At the ML-r2SCAN+rVV10 level, K2Mg2PAs [P4mm] shows a hole mass of 0.90 m_e.
According to ML-r2SCAN with HSE06 band edges, TaIr on AlGaN2(10-10) (remark: this method failed a lab check) has an electron barrier of 1.73 eV.
According to ML-r2SCAN+rVV10 with HSE06 band edges, monolayer BiOCl/Ti3C2Cl2 (remark: this method failed a lab check) has an electron barrier of -0.02 eV.
According to an ML model of a dielectric-dependent hybrid with spin–orbit coupling, K0.5Na0.5NbO3/NaSbO3 on K0.5Na0.5Ta0.75Nb0.25O3(001) (remark: this method failed a lab check) has a hole barrier from the first layer into the second of 0.66 eV.
At the ML-r2SCAN with HSE06's shift level, amorphous Nb oxynitride with 64% N (remark: a learned potential made the glass; this method failed a lab check) shows an estimated Tauc gap of 2.76 eV.
According to ML-r2SCAN meta-GGA, YTa6Ge6 [P6/mmm] has an energy of formation of -0.49 eV per atom.
According to ML-r2SCAN with HSE06's shift, amorphous silicon calcium oxynitride (Ca/(Si+Ca) = 0.17, N/(N+O) = 0.69) (remark: a learned potential made the glass; this method failed a lab check) has an estimated Tauc gap of 4.82 eV.
At the ML-r2SCAN meta-GGA level, CaAu2Sb [Fm-3m] shows an estimated band gap of 0.00 eV.
According to ML-HSE06 hybrid DFT, the (20-1) surface of Ag2SbO2(PO4) [C2/m] (from the bulk band edges) has an ionization potential of 7.61 eV.
According to ML-r2SCAN meta-GGA, the neutral indium vacancy in indium lutetium oxide InLu3O6 [P-1] (in the indium-rich limit) has a defect formation energy of 8.43 eV.
At the ML-r2SCAN meta-GGA level, a dilute Al impurity in fcc nickel shows a heat of solution from its element of -1.50 eV.
At the ML-r2SCAN meta-GGA level, the hafnium magnesium scandium nitride Hf15Mg2Sc3N20 [P-1] shows a plasma frequency of 5.26 eV.
At the ML-r2SCAN meta-GGA level, the (0 0 1) surface of rubidium lithium oxide RbLi4O3 [P4/mmm] shows a surface energy of 0.33 J/m².
According to ML-HSE06+D3, ordered Cd0.2Mg0.8O [Cm] has an estimated band gap of 3.44 eV.
At the ML-r2SCAN+rVV10 level, the Nb4AlC3(0001) (P6_3/mmc)/BeS(110) (F-43m) interface (remark: this method failed a lab check) shows a work of separation of 1.88 J/m².
At the ML-r2SCAN+rVV10 level, P63/mmc V2AlC(0001) on R-3c AlF3(01-12) (remark: this method failed a lab check) shows a work of separation of 1.18 J/m².
At the ML-r2SCAN with HSE06's shift level, amorphous Ge20Se58Te22 (remark: a learned potential made the glass; this method failed a lab check) shows an estimated Tauc gap of 1.28 eV.
According to ML-r2SCAN meta-GGA, the (112) surface of Rh2PtZn [I-4m2] has a work function of 4.99 eV.
At the ML-r2SCAN+rVV10 with HSE06 band edges level, a zirconium atom occupying a scandium lattice site in BaCuScTe2Se [Cmcm] (Δμ at the growth limit of lowest defect ΔH_f) (remark: further charges may be stable) shows a formation energy with Fermi level in mid gap of 0.25 eV.
According to ML-r2SCAN meta-GGA, KPu(PO4)2 (1 0 -1) [C2/m] (from the bulk band edges) has an ionization potential of 7.83 eV.
According to ML-r2SCAN meta-GGA, Pa2Si2O9 (1 0 1) [Pmmn] has a surface energy of 0.82 J/m².
At the ML-r2SCAN meta-GGA level, Hf5ON4 (0 0 1) [Immm] shows a work function of 2.25 eV.
According to an ML model of the study of adsorption in HSE06 (starting from r2SCAN's structures), the (2 1 1) surface of scandium selenide Sc3Se [P4_2/n] has an adsorption energy of OH by HSE06 of -2.82 eV.
According to ML-r2SCAN on a learned potential's paths, sulfur diffusing interstitially in uranium bismuth sulfide U7Bi4S4 [C2/m] (path: the easiest) has a migration barrier of 0.84 eV.